Properties predicted by machine learning for materials that may not exist (not simulated directly).

crystal; space group; functional; formation energy [eV per atom]
triclinic Rb16La7TbPu7InO48; P-1, #2; ML-r²SCAN; -2.6